Surrogate-model predictions

crystal  space group  case  method  result
polar orthorhombic HfO2  -  Lu-on-Hf substitution as a nearest neighbour of one Cu atom in an interstitial position  ML-estimated HSE06  complex binding energy with E_F at mid-gap 0.31 eV
β-Si3N4  -  Y on Si's site next to interstitial Cr  estimated HSE06  binding energy (positive if they attract) (Y_Si(-1) + Cr_i(+1) → Y_Si–Cr_i(0)) 1.09 eV
hexagonal GeO2  -  Si on the Ge sublattice as a nearest neighbour of Mn at an interstitial site  ML-HSE06  binding energy of the complex formed via Si_Ge(0) + Mn_i(+1) → Si_Ge–Mn_i(+1) 0.14 eV
θ-Al2O3  C2/m  V_O vacancy beside tin replacing an aluminum atom  ML-estimated HSE06  Fermi-level-dependent binding energy at the valence band's top -1.08 eV
β-Ga2O3  -  substitutional La on the Ga site paired with C at an interstitial site at nearest-neighbour distance  ML-HSE06  charge-neutral pair binding energy 0.31 eV
rutile TiO2  P42/mnm  C on O's site next to interstitial Na  ML-HSE06  charge-conserving binding energy for C_O(-2) + Na_i(+1) → C_O–Na_i(-1) 0.12 eV
3C-SiC  -  substitutional Sn on the C site with one Zr atom in place of a host C atom as its nearest neighbour  ML-HSE06  binding energy (positive if they attract) (Fermi level at the conduction band's bottom) 0.25 eV
InGaZnO4  P2/m  Li on Zn's site next to Zr on In's site, an ordered alloy  estimated HSE06  binding energy (positive if they attract) (Li_Zn(0) + Zr_In(+1) → Li_Zn–Zr_In(+1)) 0.11 eV